Estimates for ideal, clean interfaces

Within ML-estimated r²SCAN+rVV10, Hf5Ge3(10-10)/Zr3Te(110) is found to have a work of separation of 3.76 J/m².
Within ML-estimated r²SCAN+rVV10, Fd-3m LiGa(111) on R-3m YOF(0001) (remark: this method failed a lab check: work of separation) is found to have a work of separation of 0.52 J/m².
Within ML-estimated r²SCAN+rVV10, TiAl3(112)/LiPd(10-10) is found to have a work of separation of 3.4 J/m².
YGa2(10-11)/FeAs2(010) was studied in ML-estimated r²SCAN+rVV10 (remark: this method failed a lab check: work of separation), where its work of separation equals 1.61 J/m².
Within ML-estimated r²SCAN+rVV10, TaB2(0001)/Li(100) is found to have a work of separation of 3.43 J/m².
Within ML-estimated r²SCAN+rVV10, Im-3m K(111) on Pnma MgB4(100) (remark: this method failed a lab check: work of separation) is found to have a work of separation of 0.96 J/m².
TaO2(101)/TiSb2(110) was studied in ML-estimated r²SCAN+rVV10, where its work of separation equals 1.63 J/m².
Within ML-estimated r²SCAN+rVV10, MoP(10-10)/Ti9Se2(010) is found to have a work of separation of 2.62 J/m².
Within ML-estimated r²SCAN+rVV10, I-42d CuBS2(110) on I4/mmm Rb2CaH4(001) is found to have a work of separation of 0.37 J/m².
Within ML-estimated r²SCAN+rVV10, hexagonal Co(10-11)/Ti5Te4(110) is found to have a work of separation of 2.1 J/m².
Within ML-estimated r²SCAN+rVV10, Fm-3m La(111) on P63/mmc LaSeF(10-12) (remark: this method failed a lab check: work of separation) is found to have a work of separation of 1.39 J/m².
Within ML-estimated r²SCAN+rVV10, Pnma Co2Si(101) on F-43m InP(111)A (remark: this method failed a lab check: work of separation) is found to have a work of separation of 2.63 J/m².
Within ML-estimated r²SCAN+rVV10, Pt2Si(100)/ZnIn2Te4(100) (remark: this method failed a lab check: work of separation) is found to have a work of separation of 1.22 J/m².
Within ML-estimated r²SCAN+rVV10, TbTe(100)/IrSi(101) is found to have a work of separation of 1.81 J/m².
Ag(111)/ScAlN2(100) [wurtzite (11-20)] was studied in ML-estimated r²SCAN+rVV10 (remark: this method failed a lab check: work of separation), where its work of separation equals 1.21 J/m².
Within ML-estimated r²SCAN+rVV10, NbAs(101)/Ba2BiSbO6(10-11) (remark: this method failed a lab check: work of separation) is found to have a work of separation of 1.09 J/m².
Within ML-estimated r²SCAN+rVV10, CuTe(001)/TbPO4(110) (remark: this method failed a lab check: work of separation) is found to have a work of separation of 0.23 J/m².
Within ML-estimated r²SCAN+rVV10, MnIr(112)/TaSi2(10-10) is found to have a work of separation of 4.48 J/m².
Within ML-estimated r²SCAN+rVV10, F-43m TiNiSn(100) on R-3m CuCrO2(1-102) is found to have a work of separation of 1.47 J/m².
Within ML-estimated r²SCAN+rVV10, hexagonal NbN(10-10)/NaN3(11-20) (remark: this method failed a lab check: work of separation) is found to have a work of separation of 0.49 J/m².
P6/mmm LaGa2(0001) on Cmcm V2B3(111) was studied in ML-estimated r²SCAN+rVV10, where its work of separation equals 2.74 J/m².
ZrPtGe(100)/NbPd3(001) was studied in ML-estimated r²SCAN+rVV10, where its work of separation equals 4.12 J/m².
ZnTiO3(10-14)/SiO2(001) [P4_12_12] was studied in ML-estimated r²SCAN+rVV10, where its work of separation equals 2.04 J/m².
Within ML-estimated r²SCAN+rVV10, Ti5Si4(101)/SrNiF6(10-10) (remark: this method failed a lab check: work of separation) is found to have a work of separation of 4.18 J/m².
Within ML-estimated r²SCAN+rVV10, Zr5Te4(100)/tetragonal YSi2(001) is found to have a work of separation of 0.79 J/m².
Within ML-estimated r²SCAN+rVV10, Pm-3m MgPd(110) on Fm-3m Ir(110) is found to have a work of separation of 3.75 J/m².
Within ML-estimated r²SCAN+rVV10, TiB2(0001)/Ta2N(0001) is found to have a work of separation of 8.86 J/m².
Pt(110)/GdTaO4(010) was studied in ML-estimated r²SCAN+rVV10 (remark: this method failed a lab check: work of separation), where its work of separation equals 1.12 J/m².
Within ML-estimated r²SCAN+rVV10, P-62m Pt2Ge(11-21) on Pm-3m ThRh3(111) is found to have a work of separation of 3.61 J/m².
Within ML-estimated r²SCAN+rVV10, ScPt3(100)/Hf(0001) is found to have a work of separation of 6.02 J/m².
Ti2Se(010)/rhombohedral InSe(0001) was studied in ML-estimated r²SCAN+rVV10 (remark: this method failed a lab check: work of separation), where its work of separation equals 1.64 J/m².
Within ML-estimated r²SCAN+rVV10, tetragonal YSi2(001)/ZnSnP2(100) (remark: this method failed a lab check: work of separation) is found to have a work of separation of 1.35 J/m².